A machine-learned model estimated all of the following values to approximate the stated functional; they are not calculations or measurements. Some random noise has been added.

At the ML-estimated HSE06 level, the binding energy (positive if they attract) (between neutral defects) for a defect pair of a vacant hafnium site and hafnium-site cadmium in ferroelectric orthorhombic HfO$_2$ is 0.7 eV.
The ML-estimated r2SCAN result for the segregation energy of sulfur at an interstitial site in the interfacial region of Pt<sub>3</sub>Ga/Si (001) (remark: an idealized interface) is -1.4 eV.
[ML-estimated HSE06] The binding energy (neutral pair from neutral constituents, energy released on pairing) for a magnesium atom occupying a germanium lattice site adjacent to a boron interstitial defect in zinc-blende SiGe (ordered alloy) is about 4.23 eV.
The value we adopt for the ML-estimated r2SCAN work of adhesion (energy per area to part the interface into relaxed surfaces, leaving the impurity where the energy is lower) of an overlayer of Zn (0001) on HfSi (111) with a sheet density of 1.3e15 fluorine atoms per cm² at the buried interface (remark: not checked against measurements) is 0.2 J m-2.
Our ML-estimated r2SCAN estimate of the segregation energy (negative when the best interface site is more stable than a site inside the semiconductor) for the Nb<sub>3</sub>In/Si (111) heterointerface hosting a single vanadium interstitial (remark: an idealized interface) is about -2.6 eV.
Within the ML-estimated r2SCAN+rVV10 approximation, the relaxed adhesion energy (work per area to split the interface, minimized over which surface keeps the impurity) for W (110)/V-terminated V<sub>3</sub>Si (001) with silicon at a dose of 6.9e14 cm^-2 between film and substrate (remark: this method has passed no lab check, and failed one on pairs that react) takes the value 4.21 J m-2.
The relaxed work of separation (impurity left on the energetically preferred surface) that ML-estimated r2SCAN assigns to Ir (001) on Y<sub>2</sub>O<sub>3</sub> (110) with chromium impurities at 5.1e14 cm⁻² trapped beneath the film (remark: not checked against measurements) is 2.35 J m-2.
The ML-estimated r2SCAN data give the dopant segregation energy (best interface site relative to the semiconductor interior, negative if the interface is preferred) for an interstitial zirconium atom at the Ta/Si (110) interface (remark: an idealized interface) as about -2.72 eV.
Based on ML-estimated r2SCAN, the work of separation after relaxation for Sb (0001) on Nb-terminated NbB<sub>2</sub> (0001) with hydrogen at an areal density of 3.7 nm^-2 trapped beneath the film (remark: not checked against measurements) is estimated at about 1.36 J m-2.
With exchange and correlation described by ML-estimated r2SCAN, the work of separation (relaxed separated slabs minus the joined interface, per unit area, with the impurity on its preferred side) for the Cu (111)/baddeleyite-type HfO<sub>2</sub> (111) interface after the addition of silicon at 0.44 monolayer coverage (remark: not checked against measurements) is 0.51 J m-2.
In ML-estimated r2SCAN, the relaxed separation work (lower of the values for leaving the impurity on the film or on the substrate) associated with the Ru (0001)/baddeleyite-type HfO<sub>2</sub> (001) stack with 6.3e14 chlorine atoms per square centimetre between the layers (remark: not checked against measurements) is about 0.28 J m-2.
We consider the chlorine-arsenic pair (Cl_i–As_O) in tetragonal strontium titanium oxide, for which the ML-estimated HSE06 binding energy Eb (isolated defects minus complex) for neutral pair from neutral constituents is 1.9 eV.
The value we adopt for the ML-estimated r2SCAN+rVV10 work of separation after relaxation of a film of Pt (111) on baddeleyite-type ZrO<sub>2</sub> (001) with fluorine at a dose of 2.8e14 cm^-2 at the interface (remark: this method failed a lab check: a work of adhesion's change between two substrates) is 1.8 J m-2.
[ML-estimated r2SCAN+rVV10] The relaxed work of separation (impurity left on the energetically preferred surface) for an overlayer of Ta (110) on ZrN (001) with nitrogen at an areal density of 6.7 nm^-2 at the buried interface (remark: this method has passed no lab check, and failed one on pairs that react) is 2.38 J m-2.
As for a layer of Pb (111) on a substrate of NaCl (001) with 5.6 atoms/nm² of phosphorus sandwiched between them (remark: not checked against measurements), the work of separation with ML-estimated r2SCAN comes out at about 0.2 J m-2.
Question: For Ru on Ga's site next to interstitial Ru in zinc-blende GaAs (F-43m), what is the binding energy (positive if they attract) (between neutral defects) in ML-estimated HSE06? Answer: 0.81 eV.
For Au (001)/TaN-terminated Ta<sub>2</sub>N (10-11) with 4.9 atoms/nm² of magnesium between film and substrate (remark: not checked against measurements), the work of separation expected from ML-estimated r2SCAN is 1.8 J m-2.
According to ML-estimated HSE06, the pairing energy (neutral pair from neutral constituents, isolated defects minus complex) for Zn on Si's site next to interstitial Fe in zinc-blende SiGe (F-43m, an ordered alloy) equals 1.5 eV.
